Surrogate-model predictions

CoSn2(100)/Hf2Si(101) stack; ML-estimated r²SCAN+rVV10; work of separation: 2.52 J/m²